Estimated by a model fitted to DFT

* cassiterite (SnO2), Ni at an interstitial site and the F_i defect on neighbouring sites: ML-estimated HSE06 (remark: shallow levels aren't counted) transition level above valence band (+2/+1) 0.42 eV
* beta-Ga2O3 (space group C2/m), substitutional hafnium on the gallium sublattice paired with lanthanum in place of one gallium atom: ML-estimated HSE06 (remark: shallow levels aren't counted) transition level above valence band (+2/+1) 0.32 eV
* wurtzite AlN, Mg substituting for Al immediately neighbouring the N interstitial: surrogate HSE06 (remark: shallow levels aren't counted) thermodynamic charge transition level (+1/0) from the valence band 1.11 eV
* zircon, ZrSiO4, cadmium atom occupying a silicon site paired with sodium substituting for silicon: ML-HSE06 (remark: shallow levels aren't counted) transition level for -3/-4 relative to the VBM 3.15 eV
* InGaZnO4 (space group P2/m), nearest-neighbour configuration of As on the Ga sublattice and the Hf-on-Zn substitution, an ordered alloy: estimated HSE06 (remark: shallow levels aren't counted) transition level above valence band (+4/+2) 2.05 eV
* zinc-blende InP (space group F-43m), Ga on the P site paired with a C interstitial: ML-HSE06 (remark: shallow levels aren't counted) transition level above valence band (+1/0) 0.42 eV
* HfO2 (space group Pca21), Lu_Hf-Si_Hf pair: estimated HSE06 (remark: shallow levels aren't counted) 0/-1 thermodynamic level (from VBM) 1.08 eV
* α-Al2O3, first-neighbour pair formed by Ga occupying one Al site and Fe at a site normally held by Al: ML-estimated HSE06 (remark: shallow levels aren't counted) ε(+1/0) referenced to the valence band edge 1.15 eV
* C (space group Fd-3m), S_C substitutional defect next to an extra Mn atom between lattice sites: estimated HSE06 (remark: shallow levels aren't counted) +4/+3 ionization level above the VBM 0.16 eV
* anatase TiO2, nearest-neighbour configuration of In at a site normally held by Ti and the P-on-O substitution: estimated HSE06 (remark: shallow levels aren't counted) transition level above valence band (+6/+4) 1.87 eV
* wurtzite GaN, nearest-neighbour configuration of Li occupying one Ga site and a vacancy on the Ga sublattice: ML-estimated HSE06 (remark: shallow levels aren't counted) -1/-2 charge-state transition energy above the VBM 1.89 eV
* h-BN (space group P63/mmc), Si substituting for B and an interstitial Cu atom on neighbouring sites: estimated HSE06 (remark: shallow levels aren't counted) transition level for 0/-1 relative to the VBM 5.26 eV